Neural-network predictions for materials that may not exist.

[ML-r²SCAN] a-Al0.46La0.44Si0.1O1.55 (remark: a learned potential made the glass): estimated bandgap energy with band tails included = 4.20 eV
[ML-HSE06] amorphous Y42Si27Al22La9 oxide (remark: a learned potential made the glass): estimated bandgap energy with band tails included = 5.53 eV
[ML-r²SCAN] amorphous Sb61Al39 oxynitride with 14% N (remark: a learned potential made the glass): estimated bandgap energy with band tails included = 2.43 eV
[ML-r2SCAN+D3] a-Se0.57As0.27Ga0.1Si0.06 (remark: a learned potential made the glass): estimated electronic band gap ignoring tail states = 1.72 eV
[ML-HSE06] a-Si0.62Sc0.38O1.81 (remark: a learned potential made the glass): estimated bandgap energy with band tails included = 5.60 eV
[ML-r2SCAN+D3] a-Se0.52As0.29Si0.19 (remark: a learned potential made the glass): estimated electronic band gap ignoring tail states = 1.95 eV
[ML-r2SCAN+D3] a-Se0.62Ge0.29As0.09 (remark: a learned potential made the glass): estimated electronic band gap ignoring tail states = 1.64 eV
[ML-r²SCAN] amorphous S87Al13 oxynitride with 16% N (remark: a learned potential made the glass): estimated bandgap energy with band tails included = 3.47 eV
[ML-r²SCAN] amorphous silicon magnesium tantalum oxynitride (Si0.86Mg0.1Ta0.04O1.594N0.217) (remark: a learned potential made the glass): estimated bandgap energy with band tails included = 3.50 eV
[ML-r2SCAN+D3] amorphous As32Si23Se23Te22 (remark: a learned potential made the glass): estimated electronic band gap ignoring tail states = 1.52 eV
[ML-r2SCAN+D3] a-S0.76Ge0.1Se0.07Te0.07 (remark: a learned potential made the glass): estimated electronic band gap ignoring tail states = 2.01 eV
[ML-r2SCAN+D3] a-As0.62S0.38 (remark: a learned potential made the glass): estimated electronic band gap ignoring tail states = 1.68 eV
[ML-HSE06] a-Te0.87Ge0.13 (remark: a learned potential made the glass): estimated electronic band gap ignoring tail states = 1.19 eV
[ML-HSE06] amorphous tantalum silicon lanthanum oxynitride (Ta0.49Si0.28La0.23O1.345N0.523) (remark: a learned potential made the glass): estimated bandgap energy with band tails included = 3.70 eV
[ML-r2SCAN+D3] a-S0.61Sb0.3Si0.09 (remark: a learned potential made the glass): estimated electronic band gap ignoring tail states = 2.04 eV
[ML-HSE06] amorphous Ga35Te56Se9 (remark: a learned potential made the glass): estimated electronic band gap ignoring tail states = 1.64 eV